# Estimates from a network trained on simulations for materials that may not exist (not calculations)

We ran ML-DFT-r2SCAN on tetragonal Ba$_{2}$CoPdN in No. 123 and found that its plasma frequency is 1.8 eV.

We ran ML-DFT-r2SCAN on Zr12Sn3As2PC6 in P21/m and found that its plasma frequency is 2.8 eV.

We ran ML-DFT-r2SCAN on trigonal Ag$_{7}$Hg$_{2}$ in No. 164 and found that its plasma frequency is 7.9 eV.

We ran ML-DFT-r2SCAN on Y2IrPdCu2Al2 in P-4m2 and found that its plasma frequency is 4.6 eV.

We ran ML-DFT-r2SCAN on rhombohedral SrCa$_{2}$La in No. 166 and found that its plasma frequency is 1.7 eV.

We ran ML-DFT-r2SCAN on orthorhombic Mn$_{2}$RuSn in No. 59 and found that its plasma frequency is 2.8 eV.

We ran ML-DFT-r2SCAN on orthorhombic Ti$_{3}$Pt$_{4}$Si$_{4}$ in No. 71 and found that its plasma frequency is 1.7 eV.

We ran ML-DFT-r2SCAN on trigonal Sc$_{4}$SnSb in No. 152 and found that its plasma frequency is 1.7 eV.

When tetragonal MgZnGa$_{4}$Ru$_{4}$ in No. 127 is calculated with ML-DFT-r2SCAN, the plasma frequency is 3.2 eV.

We ran ML-DFT-r2SCAN on Rh4IrPt4 in I4/mmm and found that its plasma frequency is 7.1 eV.

We ran ML-DFT-r2SCAN on tetragonal Li$_{2}$Au$_{7}$Mg in No. 115 and found that its plasma frequency is 6.2 eV.

We ran ML-DFT-r2SCAN on hexagonal Y$_{3}$RhGa$_{3}$Ge$_{2}$ in No. 189 and found that its plasma frequency is 2.9 eV.

We ran ML-DFT-r2SCAN on monoclinic Ca$_{3}$Mn$_{2}$Cr$_{4}$In$_{3}$Rh$_{4}$ in No. 6 and found that its plasma frequency is 2.0 eV.

When Ta2PdAl3 in P63/mmc is calculated with ML-r2SCAN, from the Fermi surface, the mean plasma frequency is 3.2 eV.

We ran ML-DFT-r2SCAN on hexagonal Mn$_{3}$Fe in No. 194 and found that its plasma frequency is 3.0 eV.

When tetragonal NiPt in No. 141 is calculated with ML-DFT-r2SCAN, the plasma frequency is 5.6 eV.